These calculated values have been blurred a little, so none is exact

Q: What does approximate HSE06 give for C on O's site next to Cl on O's site in monoclinic ZrO2 (space group P21/c) (remark: a level of C_O–Cl_O may be missing)?
A: The complex binding energy for (C(O)–Cl(O))²⁻ formed from C(O)²⁻ + Cl(O)⁰ (positive = bound) is 0.62 eV.

Task: estimate the approximate HSE06 result for the Si(C)-N(i) associate in 4H-carborundum (remark: Si_C–N_i(+3) can rearrange into a lower defect; Si_C–N_i can rearrange into a lower defect).
Answer: charge-state transition level (3+/1+) under the CBM 2.09 eV

Q: What does approximate HSE06 give for the Hf(Si)-N(O) associate in α-quartz silicon(IV) oxide (space group P3221, #154) (remark: the host may rearrange around Hf_Si–N_O(+4); Hf_Si–N_O(+4) may not be converged)?
A: The complex binding energy for Fermi energy at the valence band edge (positive = bound) is 1.66 eV.

Task: estimate the approximate HSE06 result for the v(O)-v(O) associate in o-hafnium(IV) oxide (space group Pca21, #29).
Answer: charge-state transition level (2-/4-) referenced to the VBM 5.52 eV

Task: estimate the approximate HSE06 result for the Y(La)-O(i) associate in hexagonal lanthanum sesquioxide (space group P-3m1, #164).
Answer: complex binding energy for neutral pair from neutral constituents (positive = bound) 0.63 eV

Task: estimate the approximate HSE06 result for Si on Hf's site next to Ti on Hf's site in HfSiO4 (space group I41/amd).
Answer: complex binding energy for (Si(Hf)–Ti(Hf))¹⁻ formed from Si(Hf)⁰ + Ti(Hf)¹⁻ (positive = bound) 0.48 eV

Task: estimate the approximate HSE06 result for Au on Si's site next to interstitial vanadium (V, which isn't a vacancy) in diamond cubic Si (space group Fd-3m).
Answer: acceptor ionization energy (0/1-) 1.1 eV

Task: estimate the approximate HSE06 result for P on Ge's site next to interstitial F in diamond-cubic Ge (space group Fd-3m).
Answer: complex binding energy for Fermi energy at the conduction band edge (positive = bound) 0.56 eV

Task: estimate the approximate HSE06 result for the Mg(Al)-N(O) associate in alpha-aluminum(III) oxide.
Answer: charge-state transition level (3+/2+) under the CBM 7.27 eV

Q: What does approximate r2SCAN give for v(Ir)-mediated Mn(Ir) diffusion in Ir (iridium)?
A: The Em (3D) is 3.04 eV.

Task: estimate the approximate HSE06 result for Al on Zr's site next to Ti on Hf's site in HfZrO4 (space group Pc) (an ordered alloy).
Answer: complex binding energy for Fermi energy at the conduction band edge (positive = bound) 0.11 eV

Task: estimate the approximate r2SCAN result for v(In)-mediated Ga(In) diffusion in bixbyite diindium trioxide (space group Ia-3, #206) (triply negative).
Answer: Em (3D) 2.14 eV

Task: estimate the approximate HSE06 result for the Sn(Ga)-Sn(Ga) associate in GaN (gallium mononitride).
Answer: charge-state transition level (2+/1+) referenced to the VBM 3.42 eV

Q: What does approximate HSE06 give for Mg on Si's site next to O on N's site in β-Si3N4 (space group P63/m)?
A: The complex binding energy for Fermi energy at the valence band edge (positive = bound) is 1.1 eV.

Task: estimate the approximate HSE06 result for the Si(Ga)-Te(As) associate in GaAs (gallium monoarsenide).
Answer: complex binding energy for neutral pair from neutral constituents (positive = bound) -0.17 eV

Task: estimate the approximate r2SCAN result for Ru(i) diffusion in tetragonal strontium titanium trioxide (space group I4/mcm, #140) (net charge +4, unpaired electrons: 2) (remark: The search reached its limit of time before it had tried every likely hop, so a lower path is likelier than usual; The test that the top is a first-order saddle didn't settle).
Answer: Em (3D) 0.39 eV